Estimates from a network trained on simulations for real and hypothetical materials (not simulated directly)

Hf3Ga3Ni2Sn2Ge4 [P-6m2]
functional: ML-r2SCAN
bulk modulus: 110 GPa

K4Sm2Se2S5 [P21/m]
functional: ML-r2SCAN
modulus of rigidity (G): 18 GPa

Y16Lu8Hf21N18 [P2/m]
functional: ML-r2SCAN
bulk modulus: 113 GPa

Fe2S4O11 [P21/c]
functional: ML-r²SCAN+U
E_f: -1.4 eV per atom

Al4GeO8 [C2/m], interstitial Al, in the growth that favours it most
functional: ML-r²SCAN with HSE06 band edges
remark: further charges may be stable
defect formation energy at mid-gap: 3.5 eV

amorphous Bi43Sb40Si17 oxide
functional: ML-r²SCAN with HSE06's shift
remark: a learned potential made the glass; this method failed a lab check
predicted Tauc gap: 3.7 eV

In8MoN10(1 5 1) slab [C2/m]
functional: ML-r2SCAN
specific surface energy: 1.0 J m⁻²

Cd2MnSe3 [Cm]
functional: ML-r2SCAN
E_f: -0.8 eV per atom

MnV3O8 [Cm]
functional: ML-HSE06
optical permittivity ε_opt: 6.4

Sr2CuO2Cl2 [I4/mmm], at 300 K
functional: ML-r²SCAN+rVV10
isotopically pure lattice thermal conductivity: 5 W m-1 K-1

calcium titanate (001)–nickel(111) interface
functional: ML-r²SCAN+rVV10 with HSE06 band edges
n-type Schottky barrier: 0.3 eV

Ce6Zr6ZnCS8 [P1]
functional: ML-HSE06
predicted band gap: 0.0 eV

MgPd2Ca3 [Fd-3m]
functional: ML-r2SCAN
bulk modulus: 45 GPa

Sr-terminated strontium zirconate (101)–cobalt(0001) interface
functional: ML-r²SCAN+rVV10 with HSE06 band edges
n-type Schottky barrier: 1.7 eV

CaW4Al2Be4 [P-43m], (100) surface
functional: ML-r2SCAN
vacuum work function: 3.6 eV

gallium arsenide/AlGaAs (Al content 25%) grown on InP(001)
functional: ML-HSE06 + spin-orbit coupling
remark: this method failed a lab check
conduction band step from the first layer to the second layer: 0.2 eV